Values estimated by a neural network.

U3Pa2Mn3Nb2Zn10O30 [P-1, triclinic]; ML-DFT (r2SCAN); elastic shear modulus 52 GPa
ScNb2C2 [R-3m, rhombohedral]; ML-DFT-PBEsol; elastic shear modulus 101 GPa
InTiCl3 [P1, triclinic]; ML-r2SCAN+U+rVV10; elastic shear modulus 7.7 GPa
Sc3Ni5B2 [P4/mbm, tetragonal]; ML-DFT (r2SCAN); elastic shear modulus 65 GPa
Ba2HfSi2O8 [P4bm]; ML-DFT-PBEsol; elastic shear modulus 42.3 GPa
La3Pt5 [Cmmm, orthorhombic]; ML-DFT (r2SCAN); elastic shear modulus 26.0 GPa
InAuCl3 [I4/mmm, tetragonal]; ML-r2SCAN+rVV10; elastic shear modulus 7.4 GPa
Cs2CrO2Cl4 [C2/m]; ML-r2SCAN+rVV10; elastic shear modulus 7.0 GPa
Ta2CuPd8W [Pmn21, orthorhombic]; ML-DFT (r2SCAN); elastic shear modulus 82 GPa
Ag4BRh3Se8 [Pnna, orthorhombic]; ML-r2SCAN+rVV10; elastic shear modulus 23.5 GPa
Ho2Co2SiGeC [Cm]; ML-DFT (r2SCAN); elastic shear modulus 76 GPa
LaCu3SiNi4 [F-43m, cubic]; ML-DFT (r2SCAN); elastic shear modulus 44.5 GPa